Estimated by a model fitted to DFT

{"formula": "wurtzite GaN", "sg": "P63mc", "case": "C on N's site next to Y on Ga's site", "xc": "estimated HSE06", "remark": "shallow levels aren't counted", "acceptor ionization energy (0/-1) [eV]": 1.4}
{"formula": "monoclinic HfO2", "sg": "P21/c, monoclinic", "case": "B–B complex (B_Hf–B_Hf)", "xc": "estimated HSE06", "remark": "shallow levels aren't counted", "trap level E_t − E_v (-2/-4) [eV]": 5.19}
{"formula": "baddeleyite (ZrO2)", "case": "P–Fe complex (P_O–Fe_i)", "xc": "ML-HSE06", "remark": "shallow levels aren't counted", "trap level E_t − E_v (+3/+2) [eV]": 2.25}
{"formula": "wurtzite AlN", "case": "Sr–N complex (Sr_Al–N_i)", "xc": "ML-HSE06", "remark": "shallow levels aren't counted", "acceptor ionization energy (0/-1) [eV]": 2.79}
{"formula": "rhombohedral perovskite LaAlO3", "case": "Cd–Cl complex (Cd_La–Cl_O)", "xc": "ML-predicted HSE06", "remark": "shallow levels aren't counted", "trap level E_t − E_v (+2/+1) [eV]": 0.29}